Estimates for ideal, clean interfaces

{"formula": "LuRh₂ (110)/LiZn (110) interface", "xc": "estimated r2SCAN+rVV10", "work of separation [J/m²]": 3.04}
{"formula": "Hf (0001)/Ti₂O (011̄1) interface", "xc": "estimated r2SCAN+rVV10", "work of separation [J/m²]": 3.53}
{"formula": "F-43m ScNiSb(110) on P21/c Ba2TiO4(10-1)", "xc": "estimated r2SCAN+rVV10", "work of separation [J/m²]": 1.52}
{"formula": "Pb (100)/YGe₃ (010) interface", "xc": "estimated r2SCAN+rVV10", "work of separation [J/m²]": 1.49}
{"formula": "Ni (111) on a C49-type TiSi₂ (001) substrate", "xc": "estimated r2SCAN+rVV10", "remark": "this method has passed no lab check, and failed one on pairs that react", "work of separation [J/m²]": 4.3}
{"formula": "LiZn (111)/Cr₂AlC (0001) interface", "xc": "estimated r2SCAN+rVV10", "work of separation [J/m²]": 2.79}
{"formula": "P63/mmc Ru(0001) on Pm-3m NbIr3(111)", "xc": "estimated r2SCAN+rVV10", "work of separation [J/m²]": 6.18}
{"formula": "In (101)/MoGe₂ (001) interface", "xc": "estimated r2SCAN+rVV10", "work of separation [J/m²]": 2.21}
{"formula": "Ba₃SiO₅ (112)/Ba₂OTe (001) interface", "xc": "estimated r2SCAN+rVV10", "work of separation [J/m²]": 0.35}
{"formula": "LiTl (100)/Mo₂C (111) interface", "xc": "estimated r2SCAN+rVV10", "work of separation [J/m²]": 2.53}
{"formula": "NbAs (103)/TlInS₂ (0001) interface", "xc": "estimated r2SCAN+rVV10", "remark": "this method failed a lab check: work of separation", "work of separation [J/m²]": 0.53}
{"formula": "TaSb₂ (001)/ZnGeN₂ (010) interface", "xc": "estimated r2SCAN+rVV10", "remark": "this method failed a lab check: work of separation", "work of separation [J/m²]": 2.78}
{"formula": "NbO (100)/PrMg₂ (110) interface", "xc": "estimated r2SCAN+rVV10", "work of separation [J/m²]": 2.47}
{"formula": "NbGa₃ (101)/PbI₂ (0001) interface", "xc": "estimated r2SCAN+rVV10", "remark": "this method failed a lab check: work of separation", "work of separation [J/m²]": 0.47}
{"formula": "Fm-3m Ac(100) on F-43m YNiBi(100)", "xc": "estimated r2SCAN+rVV10", "remark": "this method failed a lab check: work of separation", "work of separation [J/m²]": 1.79}
{"formula": "P63mc MoN(10-10) on P4/mmm MnGa(001)", "xc": "estimated r2SCAN+rVV10", "work of separation [J/m²]": 4.11}
{"formula": "KI (110)/BeTe (110) interface", "xc": "estimated r2SCAN+rVV10", "work of separation [J/m²]": 0.19}
{"formula": "Cmcm TiSi2(001) on C2/m HgCdO2(11-1)", "xc": "estimated r2SCAN+rVV10", "remark": "this method failed a lab check: work of separation", "work of separation [J/m²]": 2.01}
{"formula": "Zr₅Te₆ (112̄0)/La₂O₂S (0001) interface", "xc": "estimated r2SCAN+rVV10", "remark": "this method failed a lab check: work of separation", "work of separation [J/m²]": 1.32}
{"formula": "CaTi₂O₄ (001)/Na (111) interface", "xc": "estimated r2SCAN+rVV10", "work of separation [J/m²]": 0.65}
{"formula": "Sc₅Ge₃ (101̄1)/monoclinic MoTe₂ (001) interface", "xc": "estimated r2SCAN+rVV10", "work of separation [J/m²]": 1.14}
{"formula": "RbHoS₂ (112̄0)/Si (100) interface", "xc": "estimated r2SCAN+rVV10", "work of separation [J/m²]": 1.1}
{"formula": "HoRh (110)/tetragonal MoO₂ (101) interface", "xc": "estimated r2SCAN+rVV10", "work of separation [J/m²]": 3}
{"formula": "Pnma NiSi(111) on P63/mmc ScAl3C3(0001)", "xc": "estimated r2SCAN+rVV10", "remark": "this method failed a lab check: work of separation", "work of separation [J/m²]": 2.83}